Estimates for ideal, clean interfaces

{"formula": "Ti2Se(100)/InSe(0001) [P-6m2] stack", "xc": "ML-estimated r²SCAN+rVV10", "remark": "this method failed a lab check: work of separation", "separation work [J m⁻²]": 1.61}
{"formula": "Li2CeP2(0001)/ScNbO4(010) stack", "xc": "ML-estimated r²SCAN+rVV10", "separation work [J m⁻²]": 0.67}
{"formula": "NiS(11-20)/bcc W(100) stack", "xc": "ML-estimated r²SCAN+rVV10", "separation work [J m⁻²]": 3.94}
{"formula": "Pnma SrZrO3(001) on P4mm PbTiO3(100)", "xc": "ML-estimated r²SCAN+rVV10", "separation work [J m⁻²]": 2.02}